Estimates from a network trained on simulations for known or invented materials.

Crystal	Symmetry	System	Theory	WF [eV]
TaVSbTe6	Immm	(010) surface	ML-RPBE	4.67
UCrN2 (uranium chromium nitride)	No. 62	(101) surface plane	ML-r2SCAN	2.83